{"formula": "monoclinic ScNiSr3O6", "sg": "C2/c", "xc": "ML-r²SCAN+U", "estimated Eg [eV]": 0.9}
{"formula": "KLuS2(10-14) [R-3m]/Bi2OS2(001) [P4/nmm] interface", "xc": "ML-r²SCAN+rVV10 with HSE06 band edges", "valence band offset (KLuS2 relative to Bi2OS2) [eV]": -0.2}
{"formula": "monoclinic Ga2Fe2Ca3O10(0 1 0) surface", "sg": "Pc", "case": "from the bulk band edges", "xc": "ML-HSE", "ionization potential (IP) [eV]": 6.7}
{"formula": "cubic Bi12PoO20", "sg": "I23", "xc": "ML-r²SCAN", "estimated Eg [eV]": 2.5}